Estimated by a model fitted to DFT

crystal	functional	remark	result
Os(10-11) with a HoHg(111) overlayer	ML-estimated r²SCAN+rVV10	-	work per unit area to separate the interface into two free surfaces 3.79 J m⁻²
MgSe2(110) with a cubic ZnS(110) overlayer	ML-estimated r²SCAN+rVV10	-	work per unit area to separate the interface into two free surfaces 0.62 J m⁻²
Ca3PN(110) with a MgAg(110) overlayer	ML-estimated r²SCAN+rVV10	this method failed a lab check: work of separation	work per unit area to separate the interface into two free surfaces 0.96 J m⁻²
AlAs(110) with an Ag2O(110) overlayer	ML-estimated r²SCAN+rVV10	-	work per unit area to separate the interface into two free surfaces 2.21 J m⁻²
Ge(110) with a NbC(100) overlayer	ML-estimated r²SCAN+rVV10	this method failed a lab check: work of separation	work per unit area to separate the interface into two free surfaces 1.3 J m⁻²
Tl(0001) on B-terminated aluminium diboride-structured MgB2(0001)	ML-estimated r²SCAN+rVV10	this method has passed no lab check, and failed one on pairs that react	reversible work per unit area to separate the interface into two free surfaces 1.94 J m⁻²
Ag(001) on Nb-ended Nb2AlC(0001) (211 MAX structure)	ML-estimated r²SCAN+rVV10	this method has passed no lab check, and failed one on pairs that react	reversible work per unit area to separate the interface into two free surfaces 3.28 J m⁻²
Fm-3m CoSi2(111) on P63/mmc Na3P(10-10)	ML-estimated r²SCAN+rVV10	this method failed a lab check: work of separation	work per unit area to separate the interface into two free surfaces 1.13 J m⁻²
P21/m Ta2Se3(10-1) on P-3m1 ZrTe2(0001)	ML-estimated r²SCAN+rVV10	-	work per unit area to separate the interface into two free surfaces 0.32 J m⁻²
Pm-3m YMg(100) on Pm-3m TbHg(100)	ML-estimated r²SCAN+rVV10	-	work per unit area to separate the interface into two free surfaces 2.74 J m⁻²
Re(0001) on B-terminated rhenium diboride-structured ReB2(0001)	ML-estimated r²SCAN+rVV10	this method has passed no lab check, and failed one on pairs that react	reversible work per unit area to separate the interface into two free surfaces 4.93 J m⁻²
ZrRu(110) with a Hf3Si2(111) overlayer	ML-estimated r²SCAN+rVV10	-	work per unit area to separate the interface into two free surfaces 3.62 J m⁻²
Ba2CaWO6(101) with a Hf2S(0001) overlayer	ML-estimated r²SCAN+rVV10	this method failed a lab check: work of separation	work per unit area to separate the interface into two free surfaces 0.84 J m⁻²
Bi2O2Se(112) with a Pt(100) overlayer	ML-estimated r²SCAN+rVV10	this method failed a lab check: work of separation	work per unit area to separate the interface into two free surfaces 2.03 J m⁻²
RbDyO2(0001) with a CoGe2(110) overlayer	ML-estimated r²SCAN+rVV10	this method failed a lab check: work of separation	work per unit area to separate the interface into two free surfaces 0.45 J m⁻²
Pt(111) on Sc-ended ScB2(0001) (aluminium diboride structure)	ML-estimated r²SCAN+rVV10	this method has passed no lab check, and failed one on pairs that react	reversible work per unit area to separate the interface into two free surfaces 5.51 J m⁻²
Ce(001) on Pt-ended PtCoO2(0001) (delafossite structure)	ML-estimated r²SCAN+rVV10	this method has passed no lab check, and failed one on pairs that react	reversible work per unit area to separate the interface into two free surfaces 5.7 J m⁻²
tetragonal PbTiO3(100) with a tetragonal MoO2(100) overlayer	ML-estimated r²SCAN+rVV10	this method failed a lab check: work of separation	work per unit area to separate the interface into two free surfaces 0.86 J m⁻²
RbTmS2(0001) with a Mg2NF(001) overlayer	ML-estimated r²SCAN+rVV10	-	work per unit area to separate the interface into two free surfaces 0.26 J m⁻²
K2PdCl6(110) with a SrTiO3(110) overlayer	ML-estimated r²SCAN+rVV10	-	work per unit area to separate the interface into two free surfaces 0.43 J m⁻²
BaSrTi2O6(110) [perovskite (100)] with a BaF2(111) overlayer	ML-estimated r²SCAN+rVV10	-	work per unit area to separate the interface into two free surfaces 1.09 J m⁻²
I4/mmm MoSi2(001) on Fm-3m VN(100)	ML-estimated r²SCAN+rVV10	-	work per unit area to separate the interface into two free surfaces 1.94 J m⁻²
Fddd TiSi2(001) on P6322 Ni3N(0001)	ML-estimated r²SCAN+rVV10	-	work per unit area to separate the interface into two free surfaces 4.77 J m⁻²
LaOF(100) with a Ti9Se2(010) overlayer	ML-estimated r²SCAN+rVV10	this method failed a lab check: work of separation	work per unit area to separate the interface into two free surfaces 1.36 J m⁻²